Estimated by a model fitted to DFT

FeAl₆ (111) deposited on B (011̄2) | ML-predicted r²SCAN+rVV10 (remark: this method failed a lab check: work of separation) | W_sep: 3.35 J/m2
Y(0001) on B-ended ReB2(0001) (rhenium diboride structure) | ML-predicted r²SCAN+rVV10 (remark: this method has passed no lab check, and failed one on pairs that react) | W_sep: 3.84 J/m2
Ti₂GaN (0001) deposited on PtAl (100) | ML-predicted r²SCAN+rVV10 | W_sep: 4.11 J/m2
TaSi₂ (101̄0) deposited on Au (100) | ML-predicted r²SCAN+rVV10 | W_sep: 2.96 J/m2
PtCoO₂ (112̄0) deposited on Ag₂GeS₃ (100) | ML-predicted r²SCAN+rVV10 (remark: this method failed a lab check: work of separation) | W_sep: 1.08 J/m2
IrGe (011) deposited on TiN (100) | ML-predicted r²SCAN+rVV10 | W_sep: 1.63 J/m2
ScRh₃ (111) deposited on BiOI (001) | ML-predicted r²SCAN+rVV10 (remark: this method failed a lab check: work of separation) | W_sep: 0.98 J/m2
Cu₃TaTe₄ (100) deposited on K₃OI (100) | ML-predicted r²SCAN+rVV10 | W_sep: 0.99 J/m2
Hf₃Al₃C₅ (0001) deposited on LuPO₄ (100) | ML-predicted r²SCAN+rVV10 (remark: this method failed a lab check: work of separation) | W_sep: 1.66 J/m2
Pd (100) deposited on Nb₃Si₂ (100) | ML-predicted r²SCAN+rVV10 | W_sep: 4.75 J/m2
BaNiF₆ (112̄0) deposited on RbErS₂ (101̄4) | ML-predicted r²SCAN+rVV10 | W_sep: 0.82 J/m2
Cr₅B₃ (001) deposited on CaGeN₂ (001) | ML-predicted r²SCAN+rVV10 (remark: this method failed a lab check: work of separation) | W_sep: 3.85 J/m2
AgScO₂ (0001) deposited on NaRhO₂ (0001) | ML-predicted r²SCAN+rVV10 | W_sep: 2.44 J/m2
P63/mmc MnTe(10-10) on R-3m KErS2(10-14) | ML-predicted r²SCAN+rVV10 | W_sep: 0.29 J/m2
TiTc (110) deposited on LiI (100) | ML-predicted r²SCAN+rVV10 (remark: this method failed a lab check: work of separation) | W_sep: 0.7 J/m2
monoclinic HfZrO₄ (001) [ferroelectric hafnia (100)] deposited on HfGeO₄ (001) | ML-predicted r²SCAN+rVV10 | W_sep: 3.11 J/m2